{"formula": "TiPt3/ZnTe(001) interface", "xc": "ML-DFT (r2SCAN)", "energy per unit interface area [J m⁻²]": 1.05}
{"formula": "ScAu/InAlAs2(110) interface", "xc": "ML-DFT (r2SCAN)", "energy per unit interface area [J m⁻²]": -0.01}
{"formula": "YAs/GaN(10-10) interface", "xc": "ML-DFT (r2SCAN)", "energy per unit interface area [J m⁻²]": 1.45}
{"formula": "MoRh3/F-terminated diamond(110) interface", "xc": "ML-DFT (r2SCAN)", "energy per unit interface area [J m⁻²]": -2.21}
{"formula": "Sc3In/ZnSe(001) interface", "xc": "ML-DFT (r2SCAN)", "energy per unit interface area [J m⁻²]": -1.53}
{"formula": "ScGa/InP(110) interface", "xc": "ML-DFT (r2SCAN)", "energy per unit interface area [J m⁻²]": -0.76}
{"formula": "TiOs/c-BN(001) interface", "xc": "ML-DFT (r2SCAN)", "energy per unit interface area [J m⁻²]": 3.69}
{"formula": "Mo3Os on Si(111), with segregated Te", "xc": "ML-DFT (r2SCAN)", "energy per unit interface area [J m⁻²]": 0.84}
{"formula": "YSb/InGaP2(001) interface", "xc": "ML-DFT (r2SCAN)", "energy per unit interface area [J m⁻²]": -0.01}
{"formula": "TaB/GaP(110) interface", "xc": "ML-DFT (r2SCAN)", "energy per unit interface area [J m⁻²]": 1.70}
{"formula": "ScAs/GaN(000-1) interface", "xc": "ML-DFT (r2SCAN)", "energy per unit interface area [J m⁻²]": 1.10}
{"formula": "ScAs/Si(111) interface", "xc": "ML-DFT (r2SCAN)", "energy per unit interface area [J m⁻²]": 0.85}